| Compound | Symmetry | Theory | Modulus of rigidity [GPa] |
|---|---|---|---|
| Ti5GaTe2 | I4/mcm | ML-r2SCAN meta-GGA | 71 |
| Nd2W2O9 | P21/c, #14 | ML-r2SCAN meta-GGA | 55 |